Machine-learning estimates, not calculations

formula & functional & remark & work of separation [J m-2] \\
\hline
Fm-3m MgO(100) on Amm2 KNbO3(100) & estimated r2SCAN+rVV10 & - & 0.39 \\
Cmc2$_1$ Zn$_2$PN$_3$(100) on a R$\bar{3}$m RbHoO$_2$(10$\bar{1}$4) substrate & estimated r2SCAN+rVV10 & - & 0.86 \\
Fm$\bar{3}$m LaSb(100) on a Pm$\bar{3}$m Ca$_3$PN(110) substrate & estimated r2SCAN+rVV10 & this method failed a lab check: work of separation & 0.59 \\
Pnma Co2Si(100) on P42/m La2Pd2O5(100) & estimated r2SCAN+rVV10 & this method failed a lab check: work of separation & 2 \\
P-3m1 SiTe2(0001) on P4/mmm TaRu(110) & estimated r2SCAN+rVV10 & - & 2.79 \\
Ca(111) deposited on SiC(11$\bar{2}$0) (4H structure) & estimated r2SCAN+rVV10 & this method failed its lab check & 2.47 \\
Fm-3m CaF2(110) on Cc Ga2Se3(010) & estimated r2SCAN+rVV10 & - & 0.8 \\
C2/m CoGe(001) on a Pnma CaH$_2$(011) substrate & estimated r2SCAN+rVV10 & this method failed a lab check: work of separation & 2.31 \\
I4/mmm In(001) on Pa-3 PdAs2(100) & estimated r2SCAN+rVV10 & - & 1.41 \\
P-4m2 AlGaAs2(100) [zincblende (110)] on I4/mmm Th2N2Te(101) & estimated r2SCAN+rVV10 & - & 0.77 \\
Fm$\bar{3}$m VN(100) on a Fm$\bar{3}$m KCl(100) substrate & estimated r2SCAN+rVV10 & this method failed a lab check: work of separation & 0.34 \\
Fm$\bar{3}$m Pt(110) on a Pm$\bar{3}$m HfRu(100) substrate & estimated r2SCAN+rVV10 & - & 6.26 \\
P6$_3$/mmc YSF(0001) on a Fm$\bar{3}$m HgF$_2$(111) substrate & estimated r2SCAN+rVV10 & - & 1.1 \\
Fm-3m ScB12(110) on Cmce P(010) & estimated r2SCAN+rVV10 & this method failed a lab check: work of separation & 1.78 \\
Sc(0001) deposited on V$_2$C(111) (ζ-Fe2N structure) & estimated r2SCAN+rVV10 & this method has passed no lab check, and failed one on pairs that react & 3.6 \\
P21/c As2S3(010) on Cmc21 BaZnF4(010) & estimated r2SCAN+rVV10 & - & 0.3 \\
Pm-3m HfIr3(111) on Fm-3m CoSi2(110) & estimated r2SCAN+rVV10 & - & 4.67 \\
Fd$\bar{3}$m LaRu$_2$(100) on an I$\bar{4}$ Cu$_2$ZnSnS$_4$(100) substrate & estimated r2SCAN+rVV10 & this method failed a lab check: work of separation & 2.97 \\
Pm$\bar{3}$m HfRu(100) on a P4$_2$/mnm MgF$_2$(100) substrate & estimated r2SCAN+rVV10 & this method failed a lab check: work of separation & 1.04 \\
Pm$\bar{3}$m MgPd(100) on a P$\bar{3}$m1 MgCl$_2$(0001) substrate & estimated r2SCAN+rVV10 & this method failed a lab check: work of separation & 0.43 \\
C2/m Hf$_2$Te(001) on a Fm$\bar{3}$m Pt(110) substrate & estimated r2SCAN+rVV10 & - & 3.31 \\
Fm$\bar{3}$m Cs$_2$PbCl$_6$(111) on a P6$_3$mc InN(0001)A substrate & estimated r2SCAN+rVV10 & - & 1.32 \\
Fm$\bar{3}$m Co(110) on a Pnma Ni$_2$Si(100) substrate & estimated r2SCAN+rVV10 & - & 4.52 \\
P43212 SiO2(001) on Cmcm La3TaO7(100) & estimated r2SCAN+rVV10 & - & 2.47 \\
Fe(110) deposited on YTaO$_4$($\bar{1}$11) (M′-fergusonite structure) & estimated r2SCAN+rVV10 & this method failed a lab check: a work of adhesion's change between two substrates & 1.41 \\
P4/mmm TiAlN$_2$(110) [rock salt (100)] on an Im$\bar{3}$m W(110) substrate & estimated r2SCAN+rVV10 & - & 2.56 \\
R-3c Ti2O3(11-20) on P63mc CdSe(10-10) & estimated r2SCAN+rVV10 & this method failed a lab check: work of separation & 0.63 \\
Cu(111) deposited on Nb-ended Nb$_2$AlC(0001) (211 MAX structure) & estimated r2SCAN+rVV10 & this method has passed no lab check, and failed one on pairs that react & 4.28 \\
Fm-3m TaC(100) on Cmc21 MoP2(010) & estimated r2SCAN+rVV10 & - & 1.44 \\
P4/mmm BaNb$_4$O$_6$(100) on a P6/mmm ThIr$_5$(10$\bar{1}$0) substrate & estimated r2SCAN+rVV10 & - & 3.74 \\
Pmmn CuTe(001) on an I4$_1$/amd TbPO$_4$(110) substrate & estimated r2SCAN+rVV10 & this method failed a lab check: work of separation & 0.23 \\
Fm$\bar{3}$m Al(110) on a Pm$\bar{3}$m PrHg(111) substrate & estimated r2SCAN+rVV10 & - & 2.09 \\